ML-r²SCAN+rVV10 with HSE06 band edges predicts that an indium (001)/iron disulfide (100) Schottky contact (remark: this method failed a lab check) has an n-SBH of 0.46 eV.

ML-r²SCAN+U gives Ti3V2O9 in C2/c a hole effective mass mh* of 10.9 m0.

ML-DFT (r2SCAN) gives Nb5P6 in P6_3/mcm a predicted E_gap of 0.00 eV.

ML-DFT (r2SCAN) predicts that melt-quenched amorphous Ti30.1Pb4.9O65 (remark: a learned potential made the glass) has a static relative permittivity of 32.4.

ML-hybrid DFT (HSE06) predicts that Tl3ThF7 in Cmcm has a predicted E_gap of 4.20 eV.

ML-r²SCAN+U gives the (101) surface plane of Ba3Mn5CoAs2O17 in Imma (from the bulk band edges) a valence band maximum below the vacuum level of 4.51 eV.

ML-HSE06 on a learned potential's paths gives Sr migration by the interstitial mechanism in Sr3SiO in Pnma (charge: 2, path: the easiest) a diffusion energy barrier of 0.16 eV.

ML-r²SCAN+rVV10 predicts that the (010) surface plane of In2Te3Se2 in Cm has a surface formation energy of 0.47 J m-2.

ML-r²SCAN+rVV10 predicts that 2L-LiBiO2 (remark: this method failed a lab check) has a work of adhesion (Wad) of 0.352 J m-2.

ML-r²SCAN with HSE06 band edges predicts that the titanium carbide/α-Ga2O3 (0001) metal-semiconductor junction (remark: this method failed a lab check) has an n-SBH of -0.08 eV.

ML-r²SCAN with HSE06 band edges predicts that antisite Te on the K sublattice in K2Mg3Te4 in P1 (growth conditions giving the lowest defect formation energy) (remark: further charges may be stable) has a formation energy ΔEf with the Fermi level at the center of the bandgap of 1.10 eV.

ML-r²SCAN+rVV10 gives 2L-Na2Pt(OH)6 (remark: this method failed a lab check) a work of adhesion (Wad) of 0.620 J m-2.

ML-HSE06 with spin–orbit coupling predicts that the interface of GaAs0.5P0.25Sb0.25 with InAsP (P content 56.25%) (substrate: In0.375Al0.625As(001)) (remark: this method failed a lab check) has a ΔEc (InAs0.4375P0.5625 relative to GaAs0.5P0.25Sb0.25) of -0.35 eV.

ML-r²SCAN+rVV10 predicts that melt-quenched amorphous Mg39.1Ba5.8Ti3.4O51.7 (remark: a learned potential made the glass) has a density of 3.51 g/cm3.

ML-r²SCAN+rVV10 gives amorphous C84Si10H6 at 2.803 g/cm³ (remark: a learned potential made the glass) a formation energy relative to the pure elements of 0.55 eV atom⁻¹.

ML-DFT (r2SCAN) predicts that Sc3IrPd2Al3 in P-62m has a plasma energy ħω_p of 3.74 eV.

ML-r²SCAN+rVV10 predicts that CaCrO(AsO4) in C2/c has a CBM effective mass of 1.38 m0.

ML-DFT (r2SCAN) predicts that a neutral Ag vacancy in AgCrSe2 in P-3m1 (in the silver-rich limit) has a formation enthalpy of 0.04 eV.

ML-HSE06 with spin–orbit coupling predicts that InP0.75Sb0.25/In0.3125Ga0.6875Sb on GaSb(001) (remark: this method failed a lab check) has a ΔEc (In0.3125Ga0.6875Sb relative to InP0.75Sb0.25) of 0.40 eV.

ML-r²SCAN with hybrid band edges gives an a-In0.6Fe0.4O1.5 gate dielectric on gallium nitride (remark: a learned potential made the glass; this method failed a lab check) a ΔEc (In0.6Fe0.4O1.5 relative to GaN) of -0.99 eV.

ML-DFT (r2SCAN) gives Lu and Fe on each other's sites in Lu2FeCoC2 in P42/mcm (charge: 0) an antisite pair formation energy (nearby sites) of 4.11 eV.

ML-DFT (r2SCAN) predicts that the (111) surface plane of NbGe4 in Amm2 has a work function of 4.39 eV.

ML-DFT (r2SCAN) gives In4CoSb3P4 in P1 a hole effective mass mh* of 0.50 m0.

ML-r²SCAN+rVV10 predicts that C20H6F10N2 in P-1 has a hole effective mass mh* of 5.2 m0.

ML-DFT (r2SCAN) gives CsNbF2(SeF4)·H2F in P2_1/c a κL (avg., isotopically pure, 300 K, r2SCAN-BTE) of 0.55 W/m-K.

ML-DFT (r2SCAN) predicts that Cu2MgGeSe2S2 in Fmm2 has a static relative permittivity of 10.4.

ML-r²SCAN+rVV10 gives AlIn5B9P15 in F222 (temperature: 300) a κL (avg., isotopically pure, 300 K, r2SCAN-BTE) of 21.0 W/m-K.

ML-hybrid DFT (HSE06) gives a Mg-for-Ga substitution in luzonite-type InGa3N4 (remark: further charges may be stable) a transition level ε(−/0) measured from the VBM of 0.13 eV.

ML-DFT (r2SCAN) gives Nd2Zn2In3 in Pmma an incompressibility of 66 GPa.

ML-r²SCAN+U predicts that Mg2V2Ga6Co3Pt3O22 in Ibca (remark: without LO-TO splitting) has a highest-frequency Γ mode without LO–TO splitting of 740 cm-1.

ML-r²SCAN with HSE06 band edges gives Cl on O's site in PbUO4 in Pbcm (remark: further charges may be stable) a transition level ε(0/+) measured from the VBM of 1.62 eV.

ML-DFT (r2SCAN) predicts that the a-HfO2/crystalline W3MoC4 interface (remark: a learned potential made the glass; this method failed a lab check) has an effective work function (EWF) of 4.24 eV.